# Machine-learning estimates for known or invented materials

When bilayer Sb4Te3Se3 is calculated with ML-r²SCAN+rVV10 (remark: this method failed a lab check), the W$_{sep}$ is 0.310 J m-2.
We ran ML-r²SCAN+rVV10 on bilayer IrSe$_2$ (remark: this method failed a lab check) and found that its W$_{sep}$ is 0.612 J m-2.
When bilayer AgInI$_4$O$_{12}$ is calculated with ML-r²SCAN+rVV10 (remark: this method failed a lab check), the W$_{sep}$ is 0.777 J m-2.
When bilayer InOCl is calculated with ML-r²SCAN+rVV10 (remark: this method failed a lab check), the W$_{sep}$ is 0.211 J m-2.
We ran ML-r²SCAN+rVV10 on bilayer RuOI$_2$ (remark: this method failed a lab check) and found that its W$_{sep}$ is 0.290 J m-2.
We ran ML-r²SCAN+rVV10 on bilayer NbNiTe$_5$ (remark: this method failed a lab check) and found that its W$_{sep}$ is 0.351 J m-2.
When bilayer TaRhTe$_4$ is calculated with ML-r²SCAN+rVV10 (remark: this method failed a lab check), the W$_{sep}$ is 0.356 J m-2.
We ran ML-r²SCAN+rVV10 on bilayer WO3 (remark: this method failed a lab check) and found that its W$_{sep}$ is 0.423 J m-2.
We ran ML-r²SCAN+rVV10 on bilayer LuAgP$_2$Se$_6$ (remark: this method failed a lab check) and found that its W$_{sep}$ is 0.256 J m-2.
When bilayer HfTiTe is calculated with ML-r²SCAN+rVV10 (remark: this method failed a lab check), the W$_{sep}$ is 0.467 J m-2.
When bilayer CdSeO3(H2O) is calculated with ML-r²SCAN+rVV10 (remark: this method failed a lab check), the W$_{sep}$ is 0.256 J m-2.
When bilayer Ca2CuS2Br2 is calculated with ML-r²SCAN+rVV10 (remark: this method failed a lab check), the W$_{sep}$ is 0.254 J m-2.
We ran ML-r²SCAN+rVV10 on bilayer VGeTe$_3$ (remark: this method failed a lab check) and found that its W$_{sep}$ is 0.299 J m-2.
We ran ML-r²SCAN+rVV10 on bilayer LiPH$_2$O$_2$ (remark: this method failed a lab check) and found that its W$_{sep}$ is 0.153 J m-2.
We ran ML-r²SCAN+rVV10 on bilayer VSe$_2$Cl$_2$ (remark: this method failed a lab check) and found that its W$_{sep}$ is 0.232 J m-2.
When bilayer Cd$_2$Al$_2$Se$_5$ is calculated with ML-r²SCAN+rVV10 (remark: this method failed a lab check), the W$_{sep}$ is 0.258 J m-2.